| formula | symmetry | system | method | ionization energy [eV] |
|---|---|---|---|---|
| NiInCr4S8 | #216 | (100) slab | ML-r2SCAN+rVV10 | 5.38 |
| K3AlTe3 | #14 | (100) slab | ML-r²SCAN | 4.06 |